Formula & Space group & Method & Estimated slope of Eg versus the natural logarithm of volume [eV] \\
\hline
Ag2Sb4SO6 & P2_1/c, No. 14 & ML-r2SCAN+rVV10 & 2.25 \\